In7Se11 [Pmma, No. 51] | ML-r2SCAN+rVV10 | modulus of elasticity in shear 15.4 GPa
aluminum nitride (0001)–HfNi2Si2 interface | ML-DFT (r2SCAN) | interfacial energy per unit area (γ_int) 2.05 J m⁻²
Pb6O4(FeO3)(NO3) [Pmmn, No. 59], (001)-oriented surface, from the bulk band edges | ML-hybrid DFT (HSE06) | E_vac − E_VBM 5.70 eV
La3ZrSc3AlIn6 [P4/mmm] | ML-DFT (r2SCAN) | electron-phonon resistivity at 300 K 52 micro-ohm cm
ordered Zr0.4Ti0.6Mn2Fe3 [P1, No. 1] | ML-DFT (r2SCAN) | ΔH_f -0.01 eV/atom
monolayer ZrNCl on ZrSiTe | ML-r2SCAN+rVV10 with HSE06 band edges (remark: this method failed a lab check) | n-SBH 0.34 eV
Nb2TlPdRuO9 [Pc] | ML-DFT (r2SCAN) | modulus of elasticity in shear 74 GPa
La impurity in Ag at T = 600 K | ML-DFT (r2SCAN) | ΔG_seg (bulk → GB) -0.93 eV
orthorhombic Ag3Sn(001)/cubic gallium antimonide (110) contact | ML-r2SCAN+rVV10 with HSE06 band edges (remark: this method failed a lab check) | n-SBH 0.55 eV
Si0.6Sc0.22Ti0.18O1.89 glass | an ML model of a learned potential | density 2.69 g/cc
Nb0.77Hf0.15Pb0.08O2.31 glass | ML-r2SCAN+rVV10 (remark: a learned potential made the glass) | energy of formation -2.90 eV/atom
Pm-3m Ca3BiN(110) on F-43m InSb(110) | ML-r2SCAN+rVV10 with HSE06 band edges | valence band discontinuity ΔE_v (positive if higher in Ca3BiN) 0.42 eV
P-3m1 MgO2H2(0001) on Fd-3m C(110) | ML-r2SCAN+rVV10 with HSE06 band edges | valence band discontinuity ΔE_v (positive if higher in MgO2H2) 0.77 eV
Sr2MnZrO6 [I4/m] | ML-r2SCAN+U | modulus of elasticity in shear 98 GPa
two-layer InOCl slab | ML-r2SCAN+rVV10 (remark: this method failed a lab check) | ideal work of separation 0.211 J m⁻²
orthorhombic SrCaSi(100)/tetragonal silver gallium sulfide (101) stack | ML-r2SCAN+rVV10 (remark: this method failed a lab check) | work of separation W_sep 1.57 J m⁻²